Estimates, from a fitted model

Columns: ML-estimated energy gap [eV]; ML-estimated bulk modulus B [GPa]; ML-estimated highest phonon frequency [cm⁻¹]
K3TeF0.94H0.06 = 3.5 23 287
CeTe2H16Cl12O6 = 3.4 13 2553
Li2NiSn3S7.92Se0.08 (Fd-3m) = 1.3 57 378
ScCuCa0.027Mg0.003O2 = 3.9 150 712
Be4KAs3 = 1.4 50 565
Cd0.96Zn0.04Se (F-43m, #216) = 1.7 53 196
Fe0.3Ni0.7N2C2S2 = 2.6 19 2175
Br0.8Cl0.2 = 2.1 8.0 382
Li0.74Cu1.26ZnSnS4 = 1.8 62 425
Cr2Mg12Sr3N14 = 1.9 110 793
Al0.45Cd0.6Sb0.4Te0.55 = 1.7 46 330
Sb2S0.1Se2.9 = 1.2 30 244
MoS1.94Te0.06 = 1.8 55 469
In0.97Ga0.03CuSe2 = 1.0 56 221
HfTe0.3S1.7 = 1.1 38 329
CdBi0.98Sb0.02S2Br = 1.9 38 299
As0.14P0.86 = 0.21 28 476
LaSr3NaTe4O13 = 3.8 48 750
RbBi0.3Au0.7I3 = 1.5 14 181
ZnCl2O6 = 6.9 21 1100
Bi6Pb4S15Sr = 1.0 43 287
Ag2GaInS4 (I-4, #82) = 2.2 58 357
Ba3SbPS3 = 1.6 35 417
Lu0.92Nd0.08OBr = 5.4 48 557
NbKTe2O7 (Cmcm, #63) = 3.7 39 900
CuIn0.81Ga0.19Se2 = 1.1 58 235
Ag2Se3Au2Bi2F8 = 1.8 37 423
Zn0.2Be0.8Sb = 0.73 67 448
Pr2Ga6Si3Pb5O25 = 3.6 100 1005
AsCuKSe3 = 1.4 21 278
SnCdNa2O4 = 3.5 100 539
Co2SiSe4 = 1.0 65 451